# Machine-learning estimates for real and hypothetical materials

We ran ML-r²SCAN on ScRh2B3 (Cmcm) and found that its intensity reflection coefficient at 550 nm is 50 %.

We ran ML-r²SCAN+rVV10 on SW (P-3m1) and found that its intensity reflection coefficient at 550 nm is 42 %.

We ran ML-r²SCAN on ordered Y2In0.5Ga0.5Zn (R-3m) and found that its intensity reflection coefficient at 550 nm is 55 %.

When Ba8Ag3Pd4Pt12 (P4/mmm) is calculated with ML-r²SCAN, the intensity reflection coefficient at 550 nm is 48 %.

When Al2V2Ga2Mo9Pd9 (R-3m) is calculated with ML-r²SCAN, the intensity reflection coefficient at 550 nm is 61 %.

We ran ML-r²SCAN on ScPd2Ge (C2/m) and found that its intensity reflection coefficient at 550 nm is 49 %.

We ran ML-r²SCAN on Mg2GaPdBi2 (Ibam) and found that its intensity reflection coefficient at 550 nm is 53 %.

We ran ML-r²SCAN on NdPd2Si2 (I4/mmm) and found that its intensity reflection coefficient at 550 nm is 48 %.

When ZnSc (P4/mmm) is calculated with ML-r²SCAN, the intensity reflection coefficient at 550 nm is 48 %.

When Y2Ti2In2N (I4/mmm) is calculated with ML-r²SCAN, the intensity reflection coefficient at 550 nm is 49 %.

When La2Au4AlBi (P-3m1) is calculated with ML-r²SCAN, the intensity reflection coefficient at 550 nm is 50 %.

When PdCo3Sn4 (I-43m) is calculated with ML-r²SCAN, the intensity reflection coefficient at 550 nm is 49 %.

We ran ML-r²SCAN on Y2Zn2Sn (P4/mbm) and found that its intensity reflection coefficient at 550 nm is 53 %.

When La2AuCo3Sb4 (P-4m2) is calculated with ML-r²SCAN, the intensity reflection coefficient at 550 nm is 47 %.

When Ti2Sb3Ru2Pt2Rh3 (Amm2) is calculated with ML-r²SCAN, the intensity reflection coefficient at 550 nm is 56 %.

When Pt6Ni2Ag (C2/m) is calculated with ML-r²SCAN, the intensity reflection coefficient at 550 nm is 70 %.